Pd2Ni (space group Pnma) by ML-DFT (r2SCAN) → estimated VBM–CBM gap 0.0 eV
LaGaSn (space group P213) by ML-DFT (r2SCAN) → estimated VBM–CBM gap 0.0 eV
Y4Zr3Zn3Si6 (space group Cmm2) by ML-DFT (r2SCAN) → estimated VBM–CBM gap 0.0 eV
In2BiS2 (space group P4/nmm) by ML-r2SCAN+rVV10 → estimated VBM–CBM gap 0.0 eV
beta-LaNiSb3 by ML-DFT (r2SCAN) → estimated VBM–CBM gap 0.0 eV
Ca2NiCu3Ga4 (space group P-4m2) by ML-DFT (r2SCAN) → estimated VBM–CBM gap 0.0 eV
BaNbO5 (space group P-1) by ML-r2SCAN+rVV10 → estimated VBM–CBM gap 2.4 eV
MnVFe14Re (space group Cmmm) by ML-DFT (r2SCAN) → estimated VBM–CBM gap 0.0 eV
C14H16FAs5O3 (space group P-1) by ML-r2SCAN+rVV10 → estimated VBM–CBM gap 2.9 eV
Rb2Hg5As4 (space group Cmcm) by ML-r2SCAN+rVV10 → estimated VBM–CBM gap 0.0 eV
Ca10Co6Si6Ni9Sn4 (space group P3m1) by ML-DFT (r2SCAN) → estimated VBM–CBM gap 0.0 eV
ZrSnO3 (space group R-3) by ML-DFT (r2SCAN) → estimated VBM–CBM gap 2.5 eV
Ca2Pd2Al (space group C2/c) by ML-DFT (r2SCAN) → estimated VBM–CBM gap 0.0 eV
Ti3FePt2Al3 (space group P-62m) by ML-DFT (r2SCAN) → estimated VBM–CBM gap 0.0 eV
Cu6SnSb (space group P-6m2) by ML-DFT (r2SCAN) → estimated VBM–CBM gap 0.0 eV
Pd13Zn2 (space group P-1) by ML-DFT (r2SCAN) → estimated VBM–CBM gap 0.0 eV